A fitted model's guesses for materials that may not exist (not first-principles results):

Al2InAs3 (space group Cc, #9), (021)-oriented surface by ML-r2SCAN+rVV10 -> surface energy 0.92 J/m2
AgVSe3 (space group Fd-3m) by ML-r²SCAN -> predicted band gap 0.00 eV
GaMgKF6 (space group Imma, #74) by ML-HSE -> predicted band gap 8.12 eV
Li2K2P2O7 (space group C2/c, #15) by ML-r²SCAN -> electron effective mass 0.56 m_e
Zn2CaSrAs3 (space group C2/m, #12), H(i) by an ML model of the study of a defect (r2SCAN, against HSE06's band edges) (remark: further charges may be stable) -> defect's formation energy in mid-gap, under the growth that favours it 1.35 eV
Na5LiB6O12 (space group C2), interstitial H by ML-DD-RSH-CAM (remark: further charges may be stable) -> transition level above valence band (0/-1) 6.49 eV
CdHgOS (space group R3m, #160), La(Hg) by ML-r2SCAN+rVV10 with HSE06 band edges (remark: further charges may be stable) -> transition level above valence band (+1/0) 0.55 eV
InGaN (In content 12.5%)/AlGaN (Al content 18.75%) interface on a (0001) AlN substrate by ML-HSE06 + spin-orbit coupling (remark: this method failed a lab check) -> electron barrier from the first layer into the second 0.64 eV
Li4PbCdGe2Se8 (space group P1) by ML-r²SCAN -> electronic permittivity by r2SCAN 6.21
amorphous SiO2–HfO2 dielectric stack incorporating a layer of Be–Y–O with cation fractions of 50% Be and 50% Y by ML-r²SCAN (remark: a learned potential made the glass; this method failed a lab check; the HfO2 is largely crystalline) -> threshold shift -0.192 V
TbSO4 (space group I4_122, #98) by ML-r2SCAN+U (remark: without LO-TO splitting) -> highest zone-center phonon 1121 cm-1
F-43m ZnTe(100) on P63/mmc MoTe2(0001) by ML-r2SCAN+rVV10 (remark: this method failed a lab check) -> work of separation 0.28 J/m²
Ba2O3 (space group P4/nmm, #129) by ML-r²SCAN -> shear modulus 33.4 GPa
In13Ge15Se50S22 glass by ML-r2SCAN with HSE06's shift (remark: a learned potential made the glass; this method failed a lab check) -> predicted Tauc gap 1.74 eV
Pt(111) on YF3(010) (β-YF3 structure) by ML-r2SCAN+rVV10 (remark: this method failed a lab check) -> work of separation 0.43 J/m²
GaN/Mg0.375Cd0.25Zn0.375O interface on a (10−10) GaN substrate by ML-HSE06 + spin-orbit coupling (remark: this method failed a lab check) -> hole barrier from the first layer into the second 0.23 eV
Ti4C5 (space group Pm, #6), (100)-oriented surface by ML-GGA-PBEsol -> work function 4.12 eV
Al2GeS (space group I-42d, #122), (112)-oriented surface, from the bulk band edges by ML-HSE -> ionization potential 5.57 eV
V2S2BrF (space group R3m, #160) by ML-r2SCAN+rVV10 -> predicted band gap 0.27 eV
hexagonal Ti (0001)/trigonal SrZn2As2 (0001) stack, coincidence cell 2 by ML-r2SCAN+rVV10 with HSE06 band edges (remark: this method failed a lab check) -> electron barrier 0.40 eV
CrCaYO6 (space group P-31c, #163) by ML-r2SCAN+U -> shear modulus 42.1 GPa
Ta2Zr3Ca2O14 (space group R-3, #148) by ML-r²SCAN -> mean linear thermal expansion at 300 K 8.1 ppm/K
film of Y0.9Sc0.1O1.5 on Ge by ML-r2SCAN with hybrid band edges (remark: a learned potential made the glass; this method failed a lab check) -> electron barrier 2.49 eV
Mg13Gd (space group Fm-3c, #226) by ML-GGA-PBEsol -> resistivity at 300 K 26.6 μΩ cm
Pd3Fe6Ti2O19 (space group Pnma, #62), (001)-oriented surface by ML-r²SCAN -> surface energy 1.14 J/m2
AlZn2PN4 (space group Pc, #7), neutral v(N), N-rich by ML-r²SCAN -> formation energy 4.30 eV
Ru3Ba on amorphous ZrO2 by ML-r²SCAN (remark: a learned potential made the glass; this method failed a lab check) -> effective work function 3.57 eV
RbTi2(PO4)3 (space group R-3c), at 300 K by ML-r²SCAN -> isotopically pure lattice thermal conductivity 2.12 W/(m K)
Ag5Ni18Fe12V5 (space group P-6m2, #187) by ML-r²SCAN -> predicted band gap 0.00 eV
tetragonal Sn (100)/tetragonal TiAl (101) interface by ML-r2SCAN+rVV10 (remark: this method failed a lab check) -> work of separation 2.12 J/m²
Rh9Hg2TlLa4K2 (space group P-3m1, #164) by ML-HSE -> predicted band gap 0.00 eV
hexagonal AlN (11-20)/cubic Si (111) interface, coincidence cell 3 by ML-r2SCAN+rVV10 (remark: this method failed a lab check) -> work of separation 2.23 J/m²